Machine-learning estimates, not calculations

| crystal | space group | case | theory | remark | result |
|---|---|---|---|---|---|
| monoclinic gallium sesquioxide | - | substitutional Sn on the Ga site paired with an interstitial vanadium atom | ML-DFT-HSE06 | - | association energy (energy cost of separating the pair) for EF = Ev + Eg/2 -0.83 eV |
| α-quartz SiO2 | - | one S atom in place of a host O atom and the P_O substitutional defect on neighbouring sites | estimated HSE06 | - | fixed-charge binding energy for P_O(+1) + S_O(0) → P_O–S_O(+1) 1.32 eV |
| Sc2O3 | Ia-3 | Re(i) [+1], bixbyite | ML-estimated r2SCAN | - | diffusion barrier 2.36 eV |
| rutile SnO2 | - | silicon on the oxygen site paired with interstitial lithium | estimated HSE06 | shallow levels aren't counted | transition level above valence band (+3/+1) 1.87 eV |
| Si-I | - | Na_i interstitial paired with a Na atom at an interstitial site | ML-estimated HSE06 | - | reaction energy gain for Na_i(+1) + Na_i(+1) + 2 e⁻ → Na_i–Na_i(0) -0.03 eV |
| 3C-SiC | - | vacancy of C next to interstitial Cr | ML-HSE06 | shallow levels aren't counted | thermodynamic +3/+2 level above the valence band 0.38 eV |
| wurtzite AlN | - | Ga-on-Al substitution with a single Be interstitial as its nearest neighbour | ML-HSE06 | shallow levels aren't counted | ε(+2/0) referenced to the valence band edge 3.79 eV |
| bixbyite In2O3 | - | first-neighbour pair formed by one Na atom in place of a host In atom and Cl substituting for O | surrogate HSE06 | - | binding energy (attraction positive) for Cl_O(+1) + Na_In(0) → Cl_O–Na_In(+1) 0.87 eV |
| zinc-blende SiGe | F-43m | nearest-neighbour pair of the H_i defect and Nb on the Ge sublattice, an ordered alloy | ML-predicted HSE06 | - | energy lowering upon pairing, Nb_Ge(+1) + H_i(+1) → Nb_Ge–H_i(+2) 0.09 eV |
| monoclinic ZrO2 | - | Ga-on-O substitution immediately neighbouring one Sc atom in place of a host Zr atom | ML-estimated HSE06 | shallow levels aren't counted | -1/-2 ionization level above the VBM 3.52 eV |
| fluorite-type NiSi2 | - | vacancy-mediated Hf_Ni (V_Ni partner) | ML-estimated r2SCAN | - | kinetic barrier to long-range diffusion 2.96 eV |
| MgO | Fm-3m | nearest-neighbour configuration of the Cr interstitial and a single O atom replacing Mg | ML-estimated HSE06 | shallow levels aren't counted | ε(+5/+3) − E_V 0.84 eV |